Estimated by a model fitted to DFT

According to surrogate r2SCAN+rVV10, Ba(110) in contact with CaWO4(112) (remark: this method failed a lab check: a work of adhesion's change between two substrates) has a separation work of 0.91 J/m2. At the surrogate r2SCAN+rVV10 level, Tc(0001) [P63/mmc] on top of Na2S(111) [Fm-3m] (remark: this method failed a lab check: work of separation) shows an ideal work of separation (W_sep) of 0.58 J/m2. At the surrogate r2SCAN+rVV10 level, P63/mmc Zn(0001) on F-43m BeTe(100) (remark: this method failed a lab check: work of separation) shows an ideal work of separation (W_sep) of 0.7 J/m2. According to surrogate r2SCAN+rVV10, Pm-3m ScPt3(110) on R-3m CuAlO2(01-12) (remark: this method failed a lab check: work of separation) has an ideal work of separation (W_sep) of 1.58 J/m2.